Output of a DFT surrogate for possibly hypothetical materials (not simulated directly).

When Nb2Am2TeO6 (I4/mmm) is calculated with ML-r²SCAN+rVV10, the K0 is 110 GPa. We ran ML-r2SCAN on RbGa4O4H3F8 (Pm) and found that its shear modulus of elasticity is 47.9 GPa. When BeZr/amorphous SiO2 is calculated with ML-r2SCAN (remark: a learned potential made the glass; this method failed a lab check), the Φm,eff is 3.63 eV. We ran ML-HSE06 on a neutral O vacancy (VO) in Mo2Zn3TeO12 (P2/c) (O-rich) and found that its formation enthalpy is 1.82 eV. We ran ML-r²SCAN+rVV10 on the P6_3/mmc Tb(0001)/Ccce AuSn4(010) interface (remark: this method failed a lab check) and found that its work of separation W_sep is 2.46 J/m^2. When the amorphous Ga0.5Si0.5O1.07N0.46/Ge interface is calculated with ML-r²SCAN with hybrid band edges (remark: a learned potential made the glass; this method failed a lab check), the band offset CBM(Ga0.5Si0.5O1.07N0.46) − CBM(Ge) is 1.88 eV. We ran ML-r2SCAN on the (10-1) face of RuCaF6 (P-1) (from the bulk band edges) and found that its IP is 6.87 eV. When Sr2Fe2Ge2O (I4/mmm) is calculated with ML-r2SCAN, the unscreened plasma frequency is 1.09 eV. When crystalline TiLa on amorphous HfO2 is calculated with ML-r2SCAN (remark: a learned potential made the glass), the work per unit area to separate the interface without relaxation is 3.53 J/m^2. When NbNi3Au2 (Cmmm) is calculated with ML-r2SCAN, the unscreened plasma frequency is 3.36 eV. When amorphous Si65Mn28Y7 oxide is calculated with ML-r2SCAN (remark: a learned potential made the glass), the ΔEf is -2.68 eV per atom. When germanium-silicon-tellurium-selenium glass (30 at.% Ge, 7 at.% Si, 56 at.% Te and 7 at.% Se) is calculated with ML-r²SCAN+rVV10 (remark: a learned potential made the glass), the energy of formation is 0.02 eV per atom. When AsSe5P (Cc) is calculated with ML-r2SCAN (remark: without LO-TO splitting), the highest phonon wavenumber at q = 0 (without LO–TO splitting) is 461 cm⁻¹. When Ge and Si on each other's sites in Ti4Ge3Si (P21/m) (charge: 0) is calculated with ML-r2SCAN, the antisite pair formation energy (nearby sites) is 0.00 eV. We ran ML-r²SCAN+U on YbLi2F5 (C2/c) and found that its hole effective mass is 23.7 m₀. When a N dopant on a S site (NS) in tin(II) sulfide (Pnma) is calculated with ML-HSE06 (remark: further charges may be stable), the transition level ε(0/−) measured from the VBM is 0.03 eV. When ordered SrMg0.5Zn2.5 (Cmcm) is calculated with ML-r2SCAN, the K0 is 41.3 GPa. When the (010) surface of Ba3Sr3Ge8 (Amm2) is calculated with ML-r2SCAN, the surface energy per unit area is 0.54 J/m^2. We ran ML-r2SCAN on the (111) face of ReMgPb2O6 (Fm-3m) and found that its work function is 3.19 eV. We ran ML-r²SCAN with HSE06's shift on germanium-tellurium-selenium-sulfur glass (17 at.% Ge, 24 at.% Te, 3 at.% Se and 56 at.% S) (remark: a learned potential made the glass; this method failed a lab check) and found that its predicted band gap energy by the Tauc method is 1.33 eV. When the KTa0.25Sb0.75O3/PbHf0.5Ti0.5O3 interface on Sr0.5Ca0.5HfO3(001) is calculated with an ML model of a dielectric-dependent hybrid with spin–orbit coupling (remark: this method failed a lab check), the band offset CBM(PbHf0.5Ti0.5O3) − CBM(KTa0.25Sb0.75O3) is 1.83 eV. We ran ML-r2SCAN on V2CrAs4 (C2/m) and found that its predicted band-gap energy is 0.00 eV. We ran ML-r2SCAN on Ba2Au3Ag4Ga (P-4m2) and found that its E_form is -0.37 eV per atom. We ran ML-r²SCAN with HSE06 band edges on a F dopant on an O site (FO) in W2SnO8 (P2_13) (remark: further charges may be stable) and found that its transition level ε(+/0) measured from the VBM is 3.95 eV. We ran ML-HSE06 on the (10-1) surface of Sr2GeS4 (P21/m) (from the bulk band edges) and found that its IP is 5.03 eV. We ran ML-HSE06 on a Sb-on-In antisite (SbIn) in ordered In0.5Al0.5Sb (R3m) (remark: further charges may be stable) and found that its transition level ε(+/0) measured from the VBM is 0.71 eV. When a Ca vacancy (VCa) in MnCa3N3 (Cmcm) is calculated with ML-r²SCAN with HSE06 band edges (remark: further charges may be stable), the transition level ε(0/−) measured from the VBM is 0.31 eV. We ran ML-r²SCAN+rVV10 on the (10-1) face of RuXeF7 (P2_1/c) (from the bulk band edges) and found that its IP is 8.83 eV. When the C2/c Nb2O5(100)/I4/mmm Ba2ZnN2(001) interface is calculated with ML-r²SCAN+rVV10 (remark: this method failed a lab check), the work of separation W_sep is 1.38 J/m^2. When CaMg6VO8 (P4/mmm) is calculated with ML-HSE06, the static k value is 11.7. We ran ML-r²SCAN+U on FeIn4Mn16Ge2Sb2O32 (P2_1/m) and found that its E_form is -1.93 eV per atom. When PbBi6Ni3Ti2O18 (P1) is calculated with ML-r²SCAN+U (remark: without LO-TO splitting), the highest phonon wavenumber at q = 0 (without LO–TO splitting) is 726 cm⁻¹.